1. Sc3U8Tl4CrO32 (C2/c), (110) surface: ML-r2SCAN ionization potential 5.51 eV
2. rhombohedral ZrSi2N4 (R-3m): ML-r2SCAN shear modulus 67 GPa
3. AlAsSb (50% Sb)/AlGaSb (18.75% Al) heterojunction, pseudomorphic on In0.25Al0.75Sb(110): ML-HSE06+SOC (remark: this method failed a lab check) hole barrier from the first layer into the second -0.49 eV
4. orthorhombic SnTi2CaO6 (Pmm2): ML-r2SCAN estimated band gap 1.70 eV